Machine-learning estimates, not calculations

3C-CSi, O_i migration, q=+2
functional: estimated DFT (r2SCAN)
migration barrier: 3.59 eV